{"compound": "CaYO3", "space_group": "R3, no. 146", "method": "ML-r2SCAN", "maximum polar LO phonon wavenumber [cm^-1]": 649}
{"compound": "Al3BH4O8", "space_group": "Pmn21", "method": "ML-r2SCAN", "maximum polar LO phonon wavenumber [cm^-1]": 3548}
{"compound": "YPt4AuF14", "space_group": "P42/mnm, no. 136", "method": "ML-r2SCAN+rVV10 and r2SCAN", "maximum polar LO phonon wavenumber [cm^-1]": 597}
{"compound": "B6AsP5", "space_group": "P3m1, no. 156", "method": "ML-r2SCAN+rVV10 and r2SCAN", "maximum polar LO phonon wavenumber [cm^-1]": 829}
{"compound": "LiSrAsO4", "space_group": "Pna21, no. 33", "method": "ML-r2SCAN", "maximum polar LO phonon wavenumber [cm^-1]": 900}
{"compound": "Ba2TeF2", "space_group": "I4/mmm, no. 139", "method": "ML-r2SCAN and r2SCAN+rVV10", "maximum polar LO phonon wavenumber [cm^-1]": 327}
{"compound": "SrRh(AsO4)2", "space_group": "C2/m, no. 12", "method": "ML-r2SCAN+U and HSE06", "maximum polar LO phonon wavenumber [cm^-1]": 932}
{"compound": "TiSn2CO8", "space_group": "P-6, no. 174", "method": "ML-r2SCAN", "maximum polar LO phonon wavenumber [cm^-1]": 1500}
{"compound": "B2AgCuO2Se2", "space_group": "P-4m2, no. 115", "method": "ML-r2SCAN", "maximum polar LO phonon wavenumber [cm^-1]": 1200}
{"compound": "LuY2Ga3O9", "space_group": "P63cm", "method": "ML-r2SCAN", "maximum polar LO phonon wavenumber [cm^-1]": 721}
{"compound": "Zn2(AsO4)Cl", "space_group": "P21/m", "method": "ML-r2SCAN+U and HSE06", "maximum polar LO phonon wavenumber [cm^-1]": 944}
{"compound": "Cs2Hf2GeO8", "space_group": "Pbca, no. 61", "method": "ML-r2SCAN", "maximum polar LO phonon wavenumber [cm^-1]": 924}
{"compound": "Pb3W2O9", "space_group": "R-3m, no. 166", "method": "ML-r2SCAN", "maximum polar LO phonon wavenumber [cm^-1]": 869}
{"compound": "Sr6H6Ag2O6", "space_group": "C2/m, no. 12", "method": "ML-r2SCAN+rVV10 and r2SCAN", "maximum polar LO phonon wavenumber [cm^-1]": 2563}
{"compound": "SbCsSe3", "space_group": "Pnma, no. 62", "method": "ML-r2SCAN+rVV10 and r2SCAN", "maximum polar LO phonon wavenumber [cm^-1]": 256}
{"compound": "FeC2S2", "space_group": "P-1, no. 2", "method": "ML-r2SCAN+rVV10 and PBEsol+U", "maximum polar LO phonon wavenumber [cm^-1]": 1602}